Machine-learning estimates, not calculations

Q: What does ML-estimated HSE06 hybrid DFT give for the complex formed by Ta substituting for Hf and Ti substituting for Hf in monoclinic HfO2 (space group P21/c, no. 14) (remark: shallow levels aren't counted)?
A: The ε(−1/−2) − E_v is 5.28 eV.